ML-HSE06 predicts that a (10-1)-oriented surface of ZrNpSr2O6 in C2/m (from the bulk band edges) has an E_vac − E_VBM of 4.95 eV. ML-r2SCAN gives the (010) surface of Al4VO7 in Cmcm (from the bulk band edges) an E_vac − E_VBM of 5.24 eV. ML-HSE06 gives the (010) surface of LaZnFeTiO6 in Pc (from the bulk band edges) an E_vac − E_VBM of 7.06 eV. ML-r2SCAN gives the (110) surface of Co7GeIrO8 in F-43m (from the bulk band edges) an E_vac − E_VBM of 4.84 eV. ML-HSE06 predicts that a (10-11)-oriented surface of TiF4 in P3 (from the bulk band edges) has an E_vac − E_VBM of 12.06 eV. ML-HSE06 gives a (210)-oriented surface of Al2SiTe2 in P21/c (from the bulk band edges) an E_vac − E_VBM of 5.34 eV. ML-r2SCAN predicts that a (111)-oriented surface of NaBF4 in P4/nmm (from the bulk band edges) has an E_vac − E_VBM of 9.79 eV. ML-HSE06 predicts that a (110)-oriented surface of Nb2Cu2O7 in C2/c (from the bulk band edges) has an E_vac − E_VBM of 8.50 eV. ML-r2SCAN gives the (11-20) surface of Bi6MoO12 in R-3 (from the bulk band edges) an E_vac − E_VBM of 4.72 eV. ML-HSE06 gives the (10-14) surface of ZnCO3 in R-3c (from the bulk band edges) an E_vac − E_VBM of 8.29 eV. ML-r2SCAN predicts that the (001) surface of Sr2Si in Pnma (from the bulk band edges) has an E_vac − E_VBM of 2.44 eV. ML-r2SCAN+rVV10 predicts that the (001) surface of BaFe2S4 in Fddd (from the bulk band edges) has an E_vac − E_VBM of 5.23 eV. ML-HSE06 predicts that the (010) surface of NiHf2O5 in Pc (from the bulk band edges) has an E_vac − E_VBM of 7.54 eV. ML-HSE06 gives a (01-15)-oriented surface of CeKTe2 in R-3m (from the bulk band edges) an E_vac − E_VBM of 4.69 eV. ML-r2SCAN predicts that the (001) surface of FeAl2Se4 in P-42m (from the bulk band edges) has an E_vac − E_VBM of 6.06 eV. ML-HSE06 gives a (11-20)-oriented surface of Al4CdP4Se in R3m (from the bulk band edges) an E_vac − E_VBM of 6.00 eV. ML-HSE06 predicts that the (111) surface of CdGaAsS in Pmn21 (from the bulk band edges) has an E_vac − E_VBM of 5.57 eV. ML-HSE06 predicts that a (0001)-oriented surface of Ca2MgN2 in P-3m1 (from the bulk band edges) has an E_vac − E_VBM of 2.56 eV. ML-r2SCAN predicts that a (010)-oriented surface of CsC2N5 in C2/c (from the bulk band edges) has an E_vac − E_VBM of 6.40 eV. ML-HSE06 gives the (001) surface of Sr2BiInO6 in P21/c (from the bulk band edges) an E_vac − E_VBM of 5.69 eV. ML-r2SCAN+rVV10 gives a (100)-oriented surface of LaTlGeS4 in P21/m (from the bulk band edges) an E_vac − E_VBM of 5.53 eV. ML-HSE06 gives a (001)-oriented surface of TbNaP4O12 in P21/c (from the bulk band edges) (remark: 4f levels left out) an E_vac − E_VBM of 9.36 eV. ML-r2SCAN predicts that a (201)-oriented surface of K2HgBr4·H2O in Pbam (from the bulk band edges) has an E_vac − E_VBM of 6.22 eV. ML-r2SCAN predicts that a (100)-oriented surface of RhYLa2O6 in P21/c (from the bulk band edges) has an E_vac − E_VBM of 4.07 eV. ML-r2SCAN+U+rVV10 predicts that a (321)-oriented surface of CoCs3Cl5 in I4/mcm (from the bulk band edges) has an E_vac − E_VBM of 6.36 eV. ML-HSE06 predicts that the (01-1) surface of Ba2Tb(BO3)2Cl in P-1 (from the bulk band edges) (remark: 4f levels left out) has an E_vac − E_VBM of 6.56 eV. ML-r2SCAN predicts that a (100)-oriented surface of orthorhombic RhLaO3 (from the bulk band edges) has an E_vac − E_VBM of 4.57 eV. ML-r2SCAN+rVV10 predicts that a (010)-oriented surface of SnMnCs2Te4 in Fddd (from the bulk band edges) has an E_vac − E_VBM of 4.83 eV. ML-HSE06 predicts that a (100)-oriented surface of PtSiSeS2 in C2/m (from the bulk band edges) has an E_vac − E_VBM of 6.33 eV. ML-HSE06 predicts that a (110)-oriented surface of Sr2CN2S in P21/m (from the bulk band edges) has an E_vac − E_VBM of 5.40 eV. ML-r2SCAN predicts that a (111)-oriented surface of spinel Al2ZnSe4 (from the bulk band edges) has an E_vac − E_VBM of 6.40 eV. ML-HSE06 predicts that a (011)-oriented surface of CHN5O2 in P21 (from the bulk band edges) has an E_vac − E_VBM of 8.36 eV.